Neural-network predictions (not calculations):

At the ML-r²SCAN+rVV10 level, amorphous Ge80In20 oxide (remark: a learned potential made the glass) shows a formation energy relative to the pure elements of -1.71 eV per atom. According to ML-r²SCAN+rVV10, a-Hf23.9Zr5.1La4.1Y1O65.8 (remark: a learned potential made the glass) has a formation energy relative to the pure elements of -3.74 eV per atom. At the ML-r²SCAN+rVV10 level, amorphous Al85Ti8Ta7 oxide (remark: a learned potential made the glass) shows a formation energy relative to the pure elements of -3.22 eV per atom. At the ML-r²SCAN+rVV10 level, a-Y20.6Ta12.9Al1.4O65.2 (remark: a learned potential made the glass) shows a formation energy relative to the pure elements of -3.56 eV per atom. According to ML-r²SCAN+rVV10, amorphous Al39Hf12S40Te9 (remark: a learned potential made the glass) has a formation energy relative to the pure elements of -1.12 eV per atom. According to ML-r²SCAN+rVV10, a-Si14.2Al13.5Zr7.8O64.4 (remark: a learned potential made the glass) has a formation energy relative to the pure elements of -3.18 eV per atom. At the ML-r²SCAN+rVV10 level, a-ZrSbTeS (atomic ratio Zr:Sb:Te:S = 27:13:34:26) (remark: a learned potential made the glass) shows a formation energy relative to the pure elements of -0.71 eV per atom. According to ML-r2SCAN, NiAlP metallic glass (atomic ratio Ni:Al:P = 76:8:16) (remark: a learned potential made the glass) has a formation energy relative to the pure elements of -0.31 eV per atom. According to ML-r²SCAN+rVV10, a-Bi27.2Ba16O56.8 (remark: a learned potential made the glass) has a formation energy relative to the pure elements of -1.83 eV per atom. According to ML-r²SCAN+rVV10, amorphous Hf58La28Sr7Te7 oxide (remark: a learned potential made the glass) has a formation energy relative to the pure elements of -3.55 eV per atom. According to ML-r²SCAN+rVV10, a-Nb20.4Ti7.5Zr2.1O70.1 (remark: a learned potential made the glass) has a formation energy relative to the pure elements of -3.00 eV per atom. At the ML-r²SCAN+rVV10 level, a-In28.6Ga6.3Sn4.3O60.9 (remark: a learned potential made the glass) shows a formation energy relative to the pure elements of -1.81 eV per atom. According to ML-r²SCAN+rVV10, a-SnGaAsS (atomic ratio Sn:Ga:As:S = 40:25:8:27) (remark: a learned potential made the glass) has a formation energy relative to the pure elements of -0.19 eV per atom. At the ML-r²SCAN+rVV10 level, a-Si–La–O–N (29 at.% Si, 9.7 at.% La, 38.6 at.% O and 22.7 at.% N) (remark: a learned potential made the glass) shows a formation energy relative to the pure elements of -2.44 eV per atom. At the ML-r²SCAN+rVV10 level, a-SbTeSe (atomic ratio Sb:Te:Se = 30:11:59) (remark: a learned potential made the glass) shows a formation energy relative to the pure elements of -0.10 eV per atom. At the ML-r²SCAN+rVV10 level, amorphous S93Si7 oxide (remark: a learned potential made the glass) shows a formation energy relative to the pure elements of -1.71 eV per atom.